Estimated by a model fitted to DFT

Compound & Theory & Remark & Ideal work of separation (W$_{sep}$) [J/m²] \\
\hline
P63/mmc AlTi4N3(0001) on Cmcm TlI(010) & surrogate r²SCAN+rVV10 & this method failed a lab check: work of separation & 1.3 \\
RhSi(111) deposited on InVO$_{4}$(010) & surrogate r²SCAN+rVV10 & this method failed a lab check: work of separation & 1.61 \\
P63/m Si3N4(10-10) on Fdd2 Sr3As4(010) & surrogate r²SCAN+rVV10 & - & 1.73 \\
Pm-3m Ti3InN(100) on I4/mcm W2B(101) & surrogate r²SCAN+rVV10 & - & 4.29 \\
MgB$_{2}$(10$\bar{1}$0) deposited on Mo$_{2}$C(101) & surrogate r²SCAN+rVV10 & - & 5.7 \\
Pt(111) deposited on ZrRu(110) & surrogate r²SCAN+rVV10 & - & 4.76 \\
SrMg(110) deposited on Ta(100) & surrogate r²SCAN+rVV10 & - & 2 \\
SiS$_{2}$(100) deposited on SnS$_{2}$(0001) & surrogate r²SCAN+rVV10 & - & 0.14 \\
Im-3m Mo(100) on P2/c InNbO4(11-1) & surrogate r²SCAN+rVV10 & this method failed a lab check: work of separation & 2.58 \\
AuSn(10$\bar{1}$0) deposited on Rb$_{2}$TeCl$_{6}$(110) & surrogate r²SCAN+rVV10 & this method failed a lab check: work of separation & 0.29 \\
LaOBr(001) deposited on Nb$_{2}$Se$_{9}$(010) & surrogate r²SCAN+rVV10 & - & 0.2 \\
HfSi$_{2}$(001) deposited on ThN(111) & surrogate r²SCAN+rVV10 & - & 2.78 \\
BaPd(010) deposited on tetragonal GeO$_{2}$(100) & surrogate r²SCAN+rVV10 & this method failed a lab check: work of separation & 1.15 \\
NdPt$_{2}$(110) deposited on Hf$_{3}$Te$_{2}$(001) & surrogate r²SCAN+rVV10 & - & 1.09 \\
Co$_{2}$MnGa(100) deposited on SrS(100) & surrogate r²SCAN+rVV10 & this method failed a lab check: work of separation & 1.11 \\
P6/mmm SrPd5(10-10) on P4/nmm NaMgAs(101) & surrogate r²SCAN+rVV10 & this method failed a lab check: work of separation & 1.7 \\